A fitted model's guesses for possibly hypothetical materials.

Re7Sn8RuO32 [P2/c] by ML-r²SCAN+U → me* 5 m0
TlSi4HPt2SO17 [C2/c], (100) surface by ML-DFT-r2SCAN → ionization potential 6.8 eV